# Output of a DFT surrogate for known or invented materials

ML-r2SCAN+rVV10 and r2SCAN gives CaGa8La8Mg7Te32 (space group P2_1) a Froehlich coupling parameter of the electron polaron of 1.08.

ML-r2SCAN+rVV10 and r2SCAN gives Rb8STe3 (space group Fm-3m) a Froehlich coupling parameter of the electron polaron of 2.24.

ML-r2SCAN+rVV10 and r2SCAN predicts that Cd2Mg2Se3Te (space group C2) has a Froehlich coupling parameter of the electron polaron of 0.55.

ML-r2SCAN+rVV10 and r2SCAN predicts that Ba2GaScTe5 (space group Cmc2_1) has a Froehlich coupling parameter of the electron polaron of 0.86.